Estimated by a model fitted to DFT

## rutile TiO2 (P42/mnm), Hf on Ti's site next to interstitial N
surrogate HSE06 results
remark: shallow levels aren't counted
position of the +3/+2 level above the VBM: 0.73 eV

## diamond-cubic Ge (Fd-3m), In on Ge's site next to interstitial Ni
ML-predicted HSE06 results
binding energy (Fermi level at the valence band's top): 0.39 eV

## β-Ga2O3, Re occupying one Ga site directly beside a vacancy on the O sublattice
surrogate HSE06 results
remark: shallow levels aren't counted
+1/0 level, VBM-referenced: 3.39 eV

## bulk hexagonal BN, nearest-neighbour configuration of the Sr_B substitutional defect and one Ta atom in place of a host B atom
ML-HSE06 results
neutral complex dissociation energy: 3.06 eV

## HfO2 (Pca21), interstitially diffusing Sc, q = +3, polar orthorhombic
surrogate HSE06 results
migration barrier: 2.59 eV

## α-quartz SiO2, As at a Si site next to interstitial Be
ML-estimated HSE06 results
remark: shallow levels aren't counted
+1/-1 level below the conduction band minimum: 1.34 eV

## 4H-SiC, As at a site normally held by Si with Pt substituting for C as its nearest neighbour
estimated HSE06 results
remark: shallow levels aren't counted
CBM-referenced depth of ε(+3/+2): 3 eV

## theta-Al2O3, one Mn atom in place of a host Al atom next to the Ni-on-Al substitution
ML-HSE06 results
binding energy associated with Mn_Al(0) + Ni_Al(-1) → Mn_Al–Ni_Al(-1): 0.21 eV

## C-type Sc2O3, one Ti atom in place of a host Sc atom in the first coordination shell of the N_O substitutional defect
ML-predicted HSE06 results
remark: shallow levels aren't counted
+4/+3 thermodynamic level (from VBM): 1.02 eV

## InGaZnO4 (P2/m), I migration by the interstitial mechanism, ordered crystalline, charge +3
ML-r2SCAN results
hopping barrier for long-range diffusion: 1.47 eV

## hexagonal La2O3, extra, interstitial copper atom next to an extra, interstitial hydrogen atom
ML-predicted HSE06 results
remark: shallow levels aren't counted
thermodynamic +3/+2 level above the valence band: 1.75 eV

## zircon-type HfSiO4, substitutional Cu on the Hf sublattice paired with a Ni atom occupying a Hf site
estimated HSE06 results
remark: shallow levels aren't counted
-5/-6 level relative to the VBM: 6.88 eV

## GeO2 (P42/mnm), interstitial palladium diffusion, rutile, charge +3
ML-estimated r2SCAN results
migration barrier: 1.15 eV

## monoclinic ZrO2, Ca in place of one Zr atom paired with a Mo atom occupying a Zr site
estimated HSE06 results
binding energy (positive if they attract) (Ca_Zr(-2) + Mo_Zr(-1) → Ca_Zr–Mo_Zr(-3)): -0.28 eV

## fluorite CaF2, substitutional Si on the F site with an extra C atom between lattice sites as its nearest neighbour
ML-HSE06 results
remark: shallow levels aren't counted
location of ε(+2/+1) above the valence band edge: 4.13 eV

## HfZrO4 (Pc), migration of interstitial aluminum, ordered ferroelectric, charge +1
surrogate r2SCAN results
migration barrier: 1.98 eV